Estimates for ideal, clean interfaces

Calculations on tetragonal Na2HgO2 (001) on tetragonal MnF2 (110) with ML-estimated r²SCAN+rVV10 yield an interface separation energy of 0.6 J/m².
Calculations on the Sr (001)/LiF (110) interface with ML-estimated r²SCAN+rVV10 (remark: this method failed a lab check: a work of adhesion's change between two substrates) yield a work of interfacial separation per unit area of 0.48 J/m².
With ML-estimated r²SCAN+rVV10, we obtain for the TiN (001)/C54-structured TiSi2 (010) interface (remark: this method has passed no lab check, and failed one on pairs that react) a work of interfacial separation per unit area of 1.6 J/m².
Calculations on trigonal SrMg2Sb2 (10-11) on tetragonal RbAgO (110) with ML-estimated r²SCAN+rVV10 yield an interface separation energy of 0.61 J/m².
Calculations on cubic TiRu (100) on cubic RbCl (100) with ML-estimated r²SCAN+rVV10 (remark: this method failed a lab check: work of separation) yield an interface separation energy of 0.54 J/m².
With ML-estimated r²SCAN+rVV10, we obtain for hexagonal MoS2 (0001) on tetragonal CuBSe2 (101) an interface separation energy of 0.41 J/m².
Calculations on cubic Ba3SnO (110) on tetragonal YSi2 (001) with ML-estimated r²SCAN+rVV10 yield an interface separation energy of 1.05 J/m².
Calculations on R-3c MgCO3(10-14) on P63/mmc SrAgP(0001) with ML-estimated r²SCAN+rVV10 yield an interface separation energy of 0.74 J/m².
Calculations on the Os (0001)/Ti2N (111) interface with ML-estimated r²SCAN+rVV10 (remark: this method has passed no lab check, and failed one on pairs that react) yield a work of interfacial separation per unit area of 4.16 J/m².
With ML-estimated r²SCAN+rVV10, we obtain for Fm-3m Co2FeAl(111) on I4mm BaSrTi2O6(110) [perovskite (100)] (remark: this method failed a lab check: work of separation) an interface separation energy of 1.9 J/m².
Calculations on cubic HfRu (111) on fcc Al (110) with ML-estimated r²SCAN+rVV10 yield an interface separation energy of 4.67 J/m².
Calculations on hexagonal WC (11-20) on hexagonal Pd2Ge (10-10) with ML-estimated r²SCAN+rVV10 yield an interface separation energy of 3.58 J/m².
Calculations on Pnma SnSe(100) on R-3c InF3(01-12) with ML-estimated r²SCAN+rVV10 yield an interface separation energy of 0.27 J/m².
With ML-estimated r²SCAN+rVV10, we obtain for Al(001) on Nb2C(01−11) (anti-CdI2 structure) (remark: this method has passed no lab check, and failed one on pairs that react) a work of interfacial separation per unit area of 3.16 J/m².
With ML-estimated r²SCAN+rVV10, we obtain for tetragonal BiOCl (001) on cubic LaP (100) an interface separation energy of 0.38 J/m².
With ML-estimated r²SCAN+rVV10, we obtain for fcc Pb (111) on C15 NdMg2 (111) an interface separation energy of 1.58 J/m².